## tetragonal CaCdSe2 in I-42d
ML-DD-r2SCANH with spin-orbit coupling results
predicted band gap E_g: 3.36 eV

## Ga3Nb–a-ZrO2 interface
ML-r2SCAN results
remark: a learned potential made the glass; this method failed a lab check
effective work function (EWF): 4.00 eV

## Zr3Ni–a-SiO2 interface
ML-r2SCAN results
remark: a learned potential made the glass
rigid work of separation: 2.88 J m-2

## tetragonal Lu2Sc9Nb2B8O9 in P4/nmm
ML-r2SCAN results
predicted band gap E_g: 0.00 eV

## orthorhombic Na2Ge2O5 in Ccc2
ML-r2SCAN results
compression modulus: 54 GPa

## amorphous SiO2/HfO2 with an oxide layer of 50% Ga and 50% Nb, at 3.6×10¹⁴ cations/cm²
ML-r2SCAN results
remark: a learned potential made the glass; this method failed a lab check; the HfO2 is largely crystalline
V_th shift: 0.001 V

## monoclinic CaSrRh in C2/m
ML-r2SCAN+rVV10 results
unscreened plasma frequency: 2.80 eV

## InAs0.1875P0.8125/In0.5Ga0.5As0.75P0.25 on InP(110)
ML-HSE06 + SOC results
remark: this method failed a lab check
CBM of In0.5Ga0.5As0.75P0.25 relative to InAs0.1875P0.8125: -0.16 eV

## SrPdSb2 in P4/nmm, (001) surface
ML-r2SCAN+rVV10 results
vacuum work function: 4.62 eV

## P6_3/mmc Na3Sb (10-10) grown on Pbca HfO2 (011)
ML-r2SCAN+rVV10 results
remark: this method failed a lab check
interfacial work of separation: 1.07 J m-2

## 1L-antimonene in contact with Cu (100)
ML-r2SCAN+rVV10 results
unrelaxed W_sep: 1.25 J m-2

## P4_2/nmc ZrO2 (001) grown on Cm InGa3N4 (010) [wurtzite (11-20)]
ML-r2SCAN+rVV10 results
remark: this method failed a lab check
interfacial work of separation: 2.03 J m-2

## trigonal Ba3AlHfTaO9(10-10) in P3c1
ML-r2SCAN results
specific surface energy: 1.21 J m-2

## orthorhombic Y4HCl8F3 in Pbcm
ML-HSE06 results
predicted band gap E_g: 5.48 eV

## ZnAl4P4S in R3m, Al on Zn's site, in the growth that favours it most
ML-r2SCAN with HSE06 band edges results
remark: further charges may be stable
formation energy for E_F in the middle of the band gap: -0.25 eV

## Pnma SrSnO3 (010) grown on P2_1/c Ag2SiS3 (001)
ML-r2SCAN+rVV10 results
remark: this method failed a lab check
interfacial work of separation: 0.82 J m-2

## film of Au (001) on La2O3 (0001)
ML-r2SCAN+rVV10 results
remark: this method failed a lab check
interfacial work of separation: 0.84 J m-2

## a-Sn–Sb–Se (12 at.% Sn, 12 at.% Sb and 76 at.% Se)
ML-r2SCAN+rVV10 results
remark: a learned potential made the glass
formation energy per atom (E_form): -0.12 eV per atom

## cubic (CO)(TiBr6) in I2_13
ML-r2SCAN+rVV10 results
compression modulus: 11.1 GPa

## rhombohedral GaBiO3 in R3c
ML-r2SCANh results
electronic part of the relative permittivity (ε_el): 5.28

## tetragonal Mg3Zn2Te5(103) in I-4m2
ML-r2SCAN+rVV10 results
VBM depth below vacuum: 5.74 eV

## Ia-3 Pr2O3(100) on F-43m ScNiBi(110), fit 2
ML-r2SCAN+rVV10 results
remark: this method failed a lab check
interfacial work of separation: 1.37 J m-2

## Sc2Te2Se in R-3m
ML-vdW-DF3-opt2 results
enthalpy of formation: -1.39 eV per atom

## film of Os (0001) on ScPO4 (100)
ML-r2SCAN+rVV10 with HSE06 band edges results
n-type Schottky barrier: 2.40 eV